- HfPTe homobilayer: ML-r2SCAN+rVV10 (remark: this method failed a lab check) interfacial work of separation 0.390 J/m2
- InGeTe3 homobilayer: ML-r2SCAN+rVV10 (remark: this method failed a lab check) interfacial work of separation 0.264 J/m2
- TcTe2 homobilayer: ML-r2SCAN+rVV10 (remark: this method failed a lab check) interfacial work of separation 0.329 J/m2
- Pd2SbTe2 homobilayer: ML-r2SCAN+rVV10 (remark: this method failed a lab check) interfacial work of separation 0.591 J/m2
- bilayer Cd3Ge2O5(OH)4: ML-r2SCAN+rVV10 (remark: this method failed a lab check) interfacial work of separation 0.404 J/m2
- IrS2 homobilayer: ML-r2SCAN+rVV10 (remark: this method failed a lab check) interfacial work of separation 0.558 J/m2
- Sb4Te3Se3 homobilayer: ML-r2SCAN+rVV10 (remark: this method failed a lab check) interfacial work of separation 0.310 J/m2
- PtAsS homobilayer: ML-r2SCAN+rVV10 (remark: this method failed a lab check) interfacial work of separation 0.454 J/m2
- CdB4N2H4Cl2 homobilayer: ML-r2SCAN+rVV10 (remark: this method failed a lab check) interfacial work of separation 0.261 J/m2
- BiSbTe3 homobilayer: ML-r2SCAN+rVV10 (remark: this method failed a lab check) interfacial work of separation 0.308 J/m2
- bilayer LiClO2: ML-r2SCAN+rVV10 (remark: this method failed a lab check) interfacial work of separation 0.285 J/m2
- HgCl2 homobilayer: ML-r2SCAN+rVV10 (remark: this method failed a lab check) interfacial work of separation 0.275 J/m2
- InSb2S4Cl homobilayer: ML-r2SCAN+rVV10 (remark: this method failed a lab check) interfacial work of separation 0.412 J/m2
- Cd(OH)2 homobilayer: ML-r2SCAN+rVV10 (remark: this method failed a lab check) interfacial work of separation 0.549 J/m2
- bilayer SbAsO3: ML-r2SCAN+rVV10 (remark: this method failed a lab check) interfacial work of separation 0.358 J/m2
- bilayer Zn2Te3: ML-r2SCAN+rVV10 (remark: this method failed a lab check) interfacial work of separation 0.311 J/m2
- NbFe2S3 homobilayer: ML-r2SCAN+rVV10 (remark: this method failed a lab check) interfacial work of separation 0.334 J/m2
- bilayer ScPSe4: ML-r2SCAN+rVV10 (remark: this method failed a lab check) interfacial work of separation 0.249 J/m2
- PbTi2Se4 homobilayer: ML-r2SCAN+rVV10 (remark: this method failed a lab check) interfacial work of separation 0.363 J/m2
- TaSe2Br2 homobilayer: ML-r2SCAN+rVV10 (remark: this method failed a lab check) interfacial work of separation 0.231 J/m2
- BaSbS2F homobilayer: ML-r2SCAN+rVV10 (remark: this method failed a lab check) interfacial work of separation 0.351 J/m2
- Nb2CS2 homobilayer: ML-r2SCAN+rVV10 (remark: this method failed a lab check) interfacial work of separation 0.384 J/m2
- CuTeBr homobilayer: ML-r2SCAN+rVV10 (remark: this method failed a lab check) interfacial work of separation 0.318 J/m2
- Sr2CdO2Br2 homobilayer: ML-r2SCAN+rVV10 (remark: this method failed a lab check) interfacial work of separation 0.319 J/m2
- Nb2PdSe6 homobilayer: ML-r2SCAN+rVV10 (remark: this method failed a lab check) interfacial work of separation 0.355 J/m2
- KHg5Cl11 homobilayer: ML-r2SCAN+rVV10 (remark: this method failed a lab check) interfacial work of separation 0.371 J/m2
- bilayer Hg2TeI2: ML-r2SCAN+rVV10 (remark: this method failed a lab check) interfacial work of separation 0.253 J/m2
- bilayer AgAlP2Se6: ML-r2SCAN+rVV10 (remark: this method failed a lab check) interfacial work of separation 0.257 J/m2
- SrB2Se6 homobilayer: ML-r2SCAN+rVV10 (remark: this method failed a lab check) interfacial work of separation 0.353 J/m2
- bilayer Hg3SbSe4I: ML-r2SCAN+rVV10 (remark: this method failed a lab check) interfacial work of separation 0.339 J/m2
- MoFeSO6 homobilayer: ML-r2SCAN+rVV10 (remark: this method failed a lab check) interfacial work of separation 0.413 J/m2
- bilayer VPS3: ML-r2SCAN+rVV10 (remark: this method failed a lab check) interfacial work of separation 0.264 J/m2